{"compound": "CuInO2(11-20)/TiO2(110) (P4_2/mnm) interface", "method": "ML-r2SCAN+rVV10 with HSE06 band edges", "valence offset (film less substrate) [eV]": 1.96}
{"compound": "Sr2YAg5Se6", "space_group": "C2/m", "method": "ML-r²SCAN", "electronic permittivity by r2SCAN": 7.21}